Surrogate-model predictions

ML-r2SCAN+rVV10 run on Pt3Sn(111)/aluminium diboride-structured ScB2(10−11) stack (remark: this method has passed no lab check, and failed one on pairs that react) finished: interface separation energy = 3.2 J/m2
ML-r2SCAN+rVV10 run on hexagonal Hf2S(0001)/orthorhombic SiSe2(100) (remark: this method failed a lab check: work of separation) finished: work of separation per unit area = 2.7 J/m2
ML-r2SCAN+rVV10 run on orthorhombic Sb2Se3(100)/cubic PtP2(100) finished: work of separation per unit area = 0.7 J/m2
ML-r2SCAN+rVV10 run on P-3m1 Ho2O2Se(0001) on F-43m BAs(111)B finished: work of separation per unit area = 1.4 J/m2